Estimates for ideal, clean interfaces

Within ML-r2SCAN+rVV10, R-3c Ti2O3(0001) on Pm-3m HoTl(111) is found to have a work per unit area to separate the interface into two free surfaces of 2.61 J/m2.

Al(110) on CoSi2(111) was studied in ML-r2SCAN+rVV10, where its work per unit area to separate the interface into two free surfaces equals 2.13 J/m2.

Within ML-r2SCAN+rVV10, Pm-3m NiAl(110) on Pm-3m VIr3(110) is found to have a work per unit area to separate the interface into two free surfaces of 4.25 J/m2.

P6/mmm LaCu2(0001) on Pm-3m FeNi3(111) was studied in ML-r2SCAN+rVV10, where its work per unit area to separate the interface into two free surfaces equals 3.45 J/m2.

Fm-3m Pd(110) on Fm-3m CaF2(110) was studied in ML-r2SCAN+rVV10 (remark: this method failed a lab check: work of separation), where its work per unit area to separate the interface into two free surfaces equals 0.9 J/m2.

Ta2C(0001) on Si2N2O(110) was studied in ML-r2SCAN+rVV10 (remark: this method failed a lab check: work of separation), where its work per unit area to separate the interface into two free surfaces equals 2.81 J/m2.

SrSnO3(010) on BeS(110) was studied in ML-r2SCAN+rVV10, where its work per unit area to separate the interface into two free surfaces equals 0.95 J/m2.

Pm-3m YZn(110) on C2/m CuAl(001) was studied in ML-r2SCAN+rVV10, where its work per unit area to separate the interface into two free surfaces equals 2.76 J/m2.

Within ML-r2SCAN+rVV10, TaGe2(10-10) on Mo3Si(110) is found to have a work per unit area to separate the interface into two free surfaces of 4.93 J/m2.

Within ML-r2SCAN+rVV10, a film of Cu(111) on MoSi2(101) (remark: this method has passed no lab check, and failed one on pairs that react) is found to have a reversible work per unit area to separate the interface into two free surfaces of 3.49 J/m2.

Pm-3m HfRu(110) on R-3c InF3(01-12) was studied in ML-r2SCAN+rVV10 (remark: this method failed a lab check: work of separation), where its work per unit area to separate the interface into two free surfaces equals 2.11 J/m2.

Within ML-r2SCAN+rVV10, Fm-3m NbN(100) on P4/nmm BaHBr(001) (remark: this method failed a lab check: work of separation) is found to have a work per unit area to separate the interface into two free surfaces of 0.57 J/m2.

Ta2N(11-2-1) on Cu2CdSiTe4(110) was studied in ML-r2SCAN+rVV10 (remark: this method failed a lab check: work of separation), where its work per unit area to separate the interface into two free surfaces equals 1.91 J/m2.

CrB4(001) on Ta(100) was studied in ML-r2SCAN+rVV10, where its work per unit area to separate the interface into two free surfaces equals 4.76 J/m2.

Re(10-10) on Pd3Te2(110) was studied in ML-r2SCAN+rVV10, where its work per unit area to separate the interface into two free surfaces equals 3.17 J/m2.

P63/mcm Ti5Si3(10-10) on P21/m HfS3(001) was studied in ML-r2SCAN+rVV10 (remark: this method failed a lab check: work of separation), where its work per unit area to separate the interface into two free surfaces equals 3.47 J/m2.

K2SnCl6(100) on Zr3GeO8(001) was studied in ML-r2SCAN+rVV10, where its work per unit area to separate the interface into two free surfaces equals 0.31 J/m2.

Sr2Nb5O9(001) on CuAl2(110) was studied in ML-r2SCAN+rVV10, where its work per unit area to separate the interface into two free surfaces equals 1.6 J/m2.

Im-3m Ta(100) on Immm Na2PtO2(001) was studied in ML-r2SCAN+rVV10 (remark: this method failed a lab check: work of separation), where its work per unit area to separate the interface into two free surfaces equals 1.52 J/m2.

Co(0001) on HfSiO4(100) (zircon structure) was studied in ML-r2SCAN+rVV10 (remark: this method failed a lab check: a work of adhesion's change between two substrates), where its reversible work per unit area to separate the interface into two free surfaces equals 0.94 J/m2.

WC(11-20) on monoclinic HfZrO4(10-2) [ferroelectric hafnia (210)] was studied in ML-r2SCAN+rVV10 (remark: this method failed a lab check: work of separation), where its work per unit area to separate the interface into two free surfaces equals 2.41 J/m2.

Within ML-r2SCAN+rVV10, R-3m Y2C(0001) on Cmcm SnSe(010) (remark: this method failed a lab check: work of separation) is found to have a work per unit area to separate the interface into two free surfaces of 1.88 J/m2.

Within ML-r2SCAN+rVV10, P4/mmm NbRu(101) on P42/mmc PtS(101) (remark: this method failed a lab check: work of separation) is found to have a work per unit area to separate the interface into two free surfaces of 3.13 J/m2.

Within ML-r2SCAN+rVV10, P21/c SrNb2O6(011) on R-3m LaCuO2(01-12) is found to have a work per unit area to separate the interface into two free surfaces of 1.03 J/m2.